Estimates for ideal, clean interfaces

[ML-predicted r2SCAN+rVV10] CoSn2(101) on top of YCo5(10-10): work of separation = 2.86 J/m²
[ML-predicted r2SCAN+rVV10] β-Co(110) on top of RbCaF3(100) (remark: this method failed a lab check: work of separation): work of separation = 0.55 J/m²
[ML-predicted r2SCAN+rVV10] β-Co(111) on top of tetragonal MoO2(001): work of separation = 2.16 J/m²
[ML-predicted r2SCAN+rVV10] NbAs2(10-1) on top of TaN(10-10) [P-62m]: work of separation = 2.32 J/m²
[ML-predicted r2SCAN+rVV10] Pm-3m ThRh3(110) on Pmmn TaNi3(010): work of separation = 4.95 J/m²
[ML-predicted r2SCAN+rVV10] Cu3Au(100) on top of AlGaN2(100) [wurtzite (11-20)] (remark: this method failed a lab check: work of separation): work of separation = 2.06 J/m²
[ML-predicted r2SCAN+rVV10] Os(10-11) on top of tetragonal MoO2(100): work of separation = 2.76 J/m²
[ML-predicted r2SCAN+rVV10] YSi(111) on top of LiBr(110) (remark: this method failed a lab check: work of separation): work of separation = 0.71 J/m²
[ML-predicted r2SCAN+rVV10] Hf(0001) in contact with SnO2(101) (remark: this method failed a lab check: a work of adhesion's change between two substrates): work of separation = 6.22 J/m²
[ML-predicted r2SCAN+rVV10] Pm-3n Nb3Au(100) on Pm-3m PdCu3(100): work of separation = 4.05 J/m²
[ML-predicted r2SCAN+rVV10] Ni3C(10-14) on top of HoTl(110): work of separation = 3.45 J/m²
[ML-predicted r2SCAN+rVV10] TaO2(100) on top of Co2AlSi2(01-11): work of separation = 1.3 J/m²